Formula, Symmetry, Theory, Separation of the two highest valence bands in the VBM spin channel [eV]
Cl6CrGeRb, #149, ML-r2SCAN+U+rVV10, 0.18